Machine-learning estimates, not calculations

tetragonal Zr2Ni(211) deposited on InSe(0001) [P63/mmc] / ML-predicted r2SCAN+rVV10 (remark: this method failed a lab check: work of separation) / work of separation W_sep 2.44 J m-2
tetragonal WSi2(101) deposited on cubic YNi2(111) / ML-predicted r2SCAN+rVV10 / work of separation W_sep 3.78 J m-2
hexagonal Ti3Se4(11-20) deposited on cubic PdGa(100) / ML-predicted r2SCAN+rVV10 / work of separation W_sep 0.75 J m-2
monoclinic TaSe3(10-2) deposited on cubic Ta3Al2C(110) / ML-predicted r2SCAN+rVV10 / work of separation W_sep 1.87 J m-2
Pbcn W2C(101) on Ibam V6Si5(011) / ML-predicted r2SCAN+rVV10 / work of separation W_sep 4.67 J m-2
cubic PbTe(100) deposited on tetragonal CdZnTe2(001) [zincblende (100)] / ML-predicted r2SCAN+rVV10 / work of separation W_sep 0.54 J m-2
P6/mmm LaGa2(10-12) on P63/mmc VP(10-10) / ML-predicted r2SCAN+rVV10 / work of separation W_sep 1.82 J m-2
orthorhombic CrB4(100) deposited on cubic AlAs(100) / ML-predicted r2SCAN+rVV10 (remark: this method failed a lab check: work of separation) / work of separation W_sep 3.48 J m-2
Fm-3m PaAs(100) on P4/mmm SrNb4O6(001) / ML-predicted r2SCAN+rVV10 / work of separation W_sep 2.2 J m-2
cubic Al(100) deposited on cubic NbC(100) / ML-predicted r2SCAN+rVV10 / work of separation W_sep 1.69 J m-2
orthorhombic RuGa2(001) deposited on cubic Ge(111) / ML-predicted r2SCAN+rVV10 / work of separation W_sep 2.15 J m-2
Ni(111)–MnP-structured IrSi(011) interface / ML-predicted r2SCAN+rVV10 (remark: this method has passed no lab check, and failed one on pairs that react) / work of separation W_sep 3.75 J m-2
C2/c CaGa4O7(20-1) on Fm-3m K2S(111) / ML-predicted r2SCAN+rVV10 / work of separation W_sep 1.39 J m-2
hexagonal Cd(10-10) deposited on orthorhombic VB(111) / ML-predicted r2SCAN+rVV10 / work of separation W_sep 2.11 J m-2
Pnnm Pd2B(101) on F-43m BP(110) / ML-predicted r2SCAN+rVV10 (remark: this method failed a lab check: work of separation) / work of separation W_sep 1.83 J m-2
Pm-3m LiTl(100) on I4/mcm Ta2Ni(101) / ML-predicted r2SCAN+rVV10 / work of separation W_sep 2.4 J m-2
P63/mmc Zr(0001) on P-6m2 WN(10-10) / ML-predicted r2SCAN+rVV10 / work of separation W_sep 4.23 J m-2
Fm-3m ThP(100) on P21/m ZrTe3(001) / ML-predicted r2SCAN+rVV10 / work of separation W_sep 1.06 J m-2
Pm-3m BaNbO3(110) on Fm-3m TbTe(100) / ML-predicted r2SCAN+rVV10 / work of separation W_sep 0.97 J m-2
orthorhombic Cu2CdGeS4(010) deposited on orthorhombic CsCuO(010) / ML-predicted r2SCAN+rVV10 / work of separation W_sep 0.4 J m-2
tetragonal NbGa3(001) deposited on cubic K(111) / ML-predicted r2SCAN+rVV10 / work of separation W_sep 1.05 J m-2
tetragonal Mo2B(101) deposited on trigonal SrZn2P2(0001) / ML-predicted r2SCAN+rVV10 (remark: this method failed a lab check: work of separation) / work of separation W_sep 2.75 J m-2
hexagonal VB2(10-11) deposited on rhombohedral Bi2Te2Se(0001) / ML-predicted r2SCAN+rVV10 (remark: this method failed a lab check: work of separation) / work of separation W_sep 0.51 J m-2
tetragonal Ti5Se4(110) deposited on hexagonal BeO(10-10) / ML-predicted r2SCAN+rVV10 (remark: this method failed a lab check: work of separation) / work of separation W_sep 0.57 J m-2